Within ML-r2SCAN on a learned potential's paths, Li migration by the interstitial mechanism in LiInSe2 [P-1] (path: the easiest) is found to have a migration barrier of 0.32 eV.